Provenance: each value below was estimated by a machine-learned model emulating the named method, and none was calculated or measured. Some random noise has been added.

Within the ML-predicted r²SCAN approximation, the segregation energy (dopant energy at the best interface site minus that inside the semiconductor) for beryllium occupying one Si site at the buried interface of V₃Ge-covered Si (111) (remark: an idealized interface) takes the value about -2.4 eV.
Going by ML-predicted r²SCAN, the segregation energy for nitrogen substituting for Ge at the interface that Ge (001) forms with V₅Si₃ (relaxed from COD 1539602) (remark: an idealized interface) should be -3.9 eV.
When the Sc₅Si₃/SiGe (001) heterointerface hosting one cobalt atom in an interstitial position (remark: an idealized interface) is treated with ML-predicted r²SCAN, the minimum segregation energy (interface minus semiconductor interior, at the most favourable site) is about -2.2 eV.
With ML-predicted r²SCAN, the segregation energy (minimum dopant energy over interface sites minus its energy within the semiconductor) for the Y₃Si₅ (AlB2 type with ordered vacancies)/Ge (001) interface with boron at an interstitial site (remark: an idealized interface) is about -3.5 eV.
This section concerns carbon substituting for Si at the boundary between Si (110) and a film of Nb (bcc) (remark: an idealized interface), whose interface segregation energy (lowest-energy interface site minus semiconductor bulk site) in ML-predicted r²SCAN is -1.5 eV.
The short answer is that the ML-predicted r²SCAN interface segregation energy (referenced to the dopant inside the semiconductor, negative if the best interface site attracts it) for one tungsten atom in an interstitial position at the boundary between Si (110) and a film of NbPt₂ (remark: an idealized interface) is -1.6 eV.
The predicted interfacial segregation energy for Y₅Ge₃ on Si (001) with one sulfur atom in an interstitial position at the interface (remark: an idealized interface), using ML-predicted r²SCAN, is -3.3 eV.
The value we adopt for the ML-predicted r²SCAN bulk-to-interface segregation energy of a single phosphorus atom replacing Ge sitting between the Hf₂Si film and the Ge (001) surface (remark: an idealized interface) is about -1.98 eV.
Checked the ML-predicted r²SCAN best-site segregation energy (interface minus semiconductor interior) for substitutional nitrogen where Ti₀.₈B₀.₂O₁.₆₃N₀.₁₈ meets SiGe (001) (remark: an idealized interface; a learned potential made the glass) and got -1.9 eV.
